magnesium scandium sulfide (110) with a TbHg(110) overlayer by ML-r2SCAN+rVV10 with HSE06 band edges (remark: this method failed a lab check; 4f levels left out) -> electron barrier height 0.1 eV
In4AlAs5 (R3m) by ML-r2SCAN+rVV10 -> ΔEf -0.4 eV atom⁻¹
triclinic Mn10O11(101) surface (P-1, #2), from the bulk band edges by ML-r2SCAN+U -> valence band maximum below the vacuum level 4.1 eV
cubic Cs15La3Sc2Bi10O30 (Pa-3, #205) by ML-r2SCAN+rVV10 -> electron effective mass m* 1.3 m0
BL Mg(OH)2 by ML-r2SCAN+rVV10 (remark: this method failed a lab check) -> reversible work of separation per unit interface area 0.55 J m⁻²
amorphous Ge28Al11Te33Se28 by ML-HSE06 (remark: a learned potential made the glass) -> predicted energy gap excluding band tails 1.6 eV
amorphous Ta44Ge30Hf26 oxide by ML-r2SCAN (remark: a learned potential made the glass) -> DC dielectric constant 14
film of CuZn(110) on sodium fluoride (001) (rock salt structure) by ML-r2SCAN+rVV10 (remark: this method failed a lab check) -> interfacial cleavage energy 0.3 J m⁻²
tetragonal BiMnPa2O8(132) surface (I-4, #82) by ML-r2SCAN+U+rVV10 -> valence band maximum below the vacuum level 6.0 eV
trigonal K2Sc6Te9 (P-3m1, #164) by ML-r2SCAN (remark: without LO-TO splitting) -> top zone-centre optical mode 250 cm⁻¹
a-Si0.49La0.44Al0.07O1.745 by ML-r2SCAN (remark: a learned potential made the glass) -> ΔEf -3.3 eV atom⁻¹
Li2HoMoO4(PO4) (Ibca) by ML-r2SCAN -> hole mass 10 m0